According to ML-DFT-r2SCAN, tetragonal PtMgSi in P4/nmm has a G of 31.7 GPa.
At the ML-DFT-r2SCAN level, ZrRu/AlGaAs2(001) shows an areal energy density of the interface of 0.75 J/m^2.
According to ML-DFT-r2SCAN, hexagonal DyGaAl in P6_3/mmc has a plasma frequency of 4.68 eV.
At the ML-DFT-r2SCAN level, tetragonal CdZnSi2As4 in I-4 shows a predicted band gap of 1.33 eV.
At the ML-HSE06 + spin-orbit coupling level, In0.75Ga0.25As/AlP on GaAs(001) (remark: this method failed a lab check) shows a CBO (second layer − the first layer) of 0.26 eV.
At the ML-r²SCAN+rVV10 with HSE06 band edges level, an In(101)/YVO4(100) stack shows an n-type Schottky barrier height of 0.22 eV.
According to an ML model of the study of adsorption in HSE06 (starting from r²SCAN's structures), a (103) slab of orthorhombic SrMg14CoO16 in Pmmm has an E_ads of CO (HSE06) of -0.69 eV.
According to ML-r²SCAN+rVV10 with HSE06 band edges, a La(111)/LiNbO3(11−20) stack has an n-type Schottky barrier height of 0.58 eV.
According to ML-r²SCAN+rVV10, P63/mmc Ti2AlN(0001) on Fddd RuAl2(111) (remark: this method failed a lab check) has a work of separation W_sep of 3.86 J/m^2.
At the ML-HSEsol level, Cu7HgCd8S8Se8 in P1 shows a predicted band gap of 0.00 eV.
According to an ML model of a dielectric-dependent hybrid + spin-orbit coupling, NaTaO3/CaSnO3 on SrTiO3(001) (remark: this method failed a lab check) has a VBO (first layer − the second layer) of 0.42 eV.
At the ML-DFT-r2SCAN level, amorphous Al41Y25Sb22Ta12 oxide (remark: a learned potential made the glass) shows a predicted Eg including tail states of 3.67 eV.
According to ML-DFT-r2SCAN, monoclinic CuCrHfS4 in P2_1/m (remark: without LO-TO splitting) has a highest optical phonon frequency at Γ of 386 cm⁻¹.
At the ML-DFT-r2SCAN level, tetragonal SrCrS2 in P4/nmm shows a G of 31.6 GPa.
At the ML-DFT-r2SCAN level, orthorhombic PbSc2O4 in Ama2 (temperature: 300) shows a lattice contribution to the thermal conductivity at room temperature (directional average, single isotope per element, r2SCAN + BTE) of 2.77 W/m-K.
At the ML-DFT-r2SCAN level, orthorhombic Ba2LaInS5 in Cmc2_1 shows a mh of 1.66 m0.